Machine-learning estimates, not calculations

Compound, System, Theory, Remark, Result
rutile SnO2, Ca at a site normally held by Sn in the first coordination shell of Li at a site normally held by Sn, estimated HSE06, shallow levels aren't counted, transition level above valence band (-1/-2) 1.64 eV
monoclinic HfO2, I on the O site next to S replacing an O atom, ML-predicted HSE06, -, binding energy of the complex formed via I_O(+1) + S_O(+2) → I_O–S_O(+3) 0.72 eV
α-quartz SiO2, P at a Si site paired with Te substituting for O, ML-HSE06, -, pair binding energy at total charge +2 -0.7 eV
orthorhombic Si2N2O, Sn on Si's site next to interstitial H, ML-HSE06, -, energy released by the reaction Sn_Si(-2) + H_i(-1) → Sn_Si–H_i(-3) -0.81 eV